compound & space group & method & formation energy per atom [eV/atom] \\
\hline
Hf$_{5}$Cu$_{3}$ & P4/mmm & ML-r2SCAN+rVV10 & -0.12 \\
Pt$_{2}$Se & P6$_{3}$/mmc & ML-r²SCAN & -0.11 \\
Cl₅KPu & C2/c & ML-r2SCAN+U & -2.10 \\
C28H22Ca3O20P4 & P-1 & ML-r2SCAN+rVV10 & -0.91 \\
HfIr$_{12}$In$_{3}$B$_{2}$ & P-4m2 & ML-r²SCAN & -0.34 \\
W$_{6}$GaBi & R-3 & ML-r²SCAN & 0.22 \\
Y$_{2}$C$_{3}$Sb & Pc & ML-r²SCAN & -0.56 \\
MnIr$_{4}$Pt$_{7}$ & P-1 & ML-r²SCAN & -0.10 \\
Rb$_{2}$CaCdF$_{6}$ & Fm-3m & ML-r²SCAN & -3.24 \\
Sr$_{3}$ZnPdO$_{6}$ & R-3c & ML-r²SCAN & -2.22 \\
HfTaB$_{2}$ & Amm2 & ML-r2SCAN+rVV10 & -0.85 \\
Ta$_{4}$Cr$_{2}$Ge$_{3}$C$_{3}$ & C2/c & ML-r²SCAN & -0.38 \\